Machine-learning estimates for real and hypothetical materials

Formula & Space group & Functional & max. plasma freq. [eV] \\
\hline
Ca4 In1 Pt1 Ru2 & R$\bar{3}$m & ML-r2SCAN & 4.00 \\
Fe1 Ni1 Rh2 Si4 Y2 & I$\bar{4}$m2 & ML-r2SCAN & 3.25 \\
Ba1 Ga1 Ir5 Pt3 Si6 & P4/n & ML-r2SCAN & 3.59 \\
Ca3 Mg3 Rh2 Zn1 & P4/mmm & ML-r2SCAN & 4.36 \\
Al2 Ni4 Pt5 & Cm & ML-r2SCAN & 4.11 \\
Co1 La8 Sn6 Zn1 & C2/m & ML-r2SCAN & 1.70 \\
Ca1 Co5 Ge2 Sr1 & P2$_1$ & ML-r2SCAN & 2.63 \\
Pr1 Pt2 Zr2 & I4/mmm & ML-r2SCAN & 4.75 \\